Crystal  Space group  Theory  Zero-frequency electronic birefringence Δn(0)
Cs₃(P₁₂H₁₂)Br  R3̄m  ML-r²SCAN shifted to the HSE06 gap  0.0266